Machine-learning estimates, not calculations

| Formula | Method | Work of separation [J/m²] |
|---|---|---|
| scandium diboride (0001)/δ-NbN (100) | surrogate r2SCAN+rVV10 | 3.81 |